Estimated by a model fitted to DFT

Task: estimate the ML-HSE06 result for Sn on Hf's site next to interstitial Cr in monoclinic HfO2 [P21/c] (remark: shallow levels aren't counted).
Answer: trap level Et − Ev (3+/2+) 2.12 eV

Task: estimate the estimated HSE06 result for a defect pair of a Nb-on-Al substitution and an Ag-on-Al substitution in aluminium nitride (remark: shallow levels aren't counted).
Answer: trap level Et − Ev (-/2-) 4.85 eV

Q: What does estimated r2SCAN give for migration of the As interstitial in elemental silicon (q=0)?
A: The migration barrier is 0.34 eV.

Q: What does surrogate HSE06 give for Se on P's site next to interstitial Ni in zinc-blende InP [F-43m]?
A: The association energy for (Se_P–Ni_i)[+] formed from Se_P[+] + Ni_i[0] (positive means attraction) is 0.01 eV.